Estimates for ideal, clean interfaces

formula	functional	remark	work of separation W_sep [J m⁻²]
P6₃mc GaN(10-10) covered by Pbam Ru₅Si₃(010)	ML-estimated r2SCAN+rVV10	this method failed a lab check: work of separation	2.49
C2/m TaAs₂(10-1) covered by I4/mcm Ta₂Si(112)	ML-estimated r2SCAN+rVV10	-	2.9
P63mc Ru7B3(10-10) on I4/m Nb5Te4(110)	ML-estimated r2SCAN+rVV10	-	2.4
C2/m BiSe2(10-1) on P63/mmc InSe(0001)	ML-estimated r2SCAN+rVV10	-	0.25
Bi(0001) on Si3N4(10−10) (β-silicon nitride structure)	ML-estimated r2SCAN+rVV10	this method failed its lab check	0.65
Cmm2 V₂MoO₈(010) covered by Fm-3m Co₂MnAl(110)	ML-estimated r2SCAN+rVV10	this method failed a lab check: work of separation	2.75
I41/amd YSi2(101) on P-421c Pd4S(100)	ML-estimated r2SCAN+rVV10	-	3.66
Fm-3m Co₂FeAl(111) covered by P4₂/mnm IrO₂(101)	ML-estimated r2SCAN+rVV10	-	3.65